Machine-learning estimates, not calculations

Formula; Case; Theory; Result
monoclinic HfO2; Hf vacancy directly beside Al substituting for Hf; ML-HSE06; reaction energy gain for Al_Hf(0) + v_Hf(0) → Al_Hf–v_Hf(0) 1.17 eV
Al2O3; C interstitial in charge state 0, corundum; ML-r2SCAN; diffusion barrier 2.48 eV
4H-SiC; Cl on C's site next to interstitial Co; surrogate HSE06; binding energy at E_F = the conduction band's bottom 1.12 eV